In place of calculations or measurements, all entries below give a machine-learned model's estimate of what the named method would yield. Some random noise has been added.

If ML-estimated HSE06 is used for C (Fd-3m) with the Hf-on-C substitution sitting right next to Ba substituting for C, the resulting neutral complex binding energy is 2.66 eV.
When the Na adatom and Te at a site normally held by Se on neighbouring sites in monolayer WSe2 is treated with ML-estimated HSE06, the pairing energy (isolated neutral defects minus neutral pair, positive if bound) is 0.2 eV.
At the ML-estimated HSE06 level, the pair binding strength (energy by which the neutral pair lies below its separate neutral constituents) for GeO2 (P3121) containing one Ni atom in an interstitial position and interstitial Mn as nearest neighbours is 1.2 eV.
For WSe2 (P63/mmc) with a vacancy left by a missing Se atom sitting right next to substitutional Pd on the W site (remark: all defects neutral), the ML-estimated HSE06 defect-defect binding energy is about 1.7 eV.
Note on a defect pair in wurtzite BeO with a single In atom replacing Be next to Se occupying one O site: pair stabilization energy (energy saved by combining two neutral defects into a neutral complex) with ML-estimated HSE06 is -0.2 eV.
Property: defect-pair binding energy; system: wurtzite AlN containing one H atom in an interstitial position and one Co atom in place of a host Al atom as nearest neighbours (remark: all defects neutral); ML-estimated HSE06 value: 2.4 eV.
We consider Hf on the Y sublattice with one Mg atom in place of a host Y atom as its nearest neighbour in Y2O3 (Ia-3), for which the ML-estimated HSE06 binding energy (cost of moving the two defects far apart, all species neutral) is 4.8 eV.
Our ML-estimated HSE06 estimate of the pair binding energy for Hf at an interstitial site and S at a site normally held by N side by side in bulk hexagonal BN (remark: all defects neutral) is 1.5 eV.
The value we adopt for the ML-estimated HSE06 pair binding energy of Sb occupying one O site paired with the O vacancy at nearest-neighbour distance in anatase TiO2 (remark: all defects neutral) is 2.0 eV.
ML-estimated HSE06 defect binding energy (pair and separate parts all uncharged, positive means bound) for one Ti atom in an interstitial position as a nearest neighbour of a single Ag interstitial in wurtzite GaN: 1.8 eV.
For the defect-pair binding energy (all species neutral, positive for attraction) of an interstitial Mo atom paired with As at a site normally held by Te at nearest-neighbour distance in zinc-blende ZnTe, ML-estimated HSE06 yields about 2.0 eV.
If you need the pair binding strength (energy by which the neutral pair lies below its separate neutral constituents) for the Ge-on-Al substitution with one Bi atom in place of a host O atom as its nearest neighbour in LaAlO3 (R-3c), ML-estimated HSE06 gives about 2.97 eV.
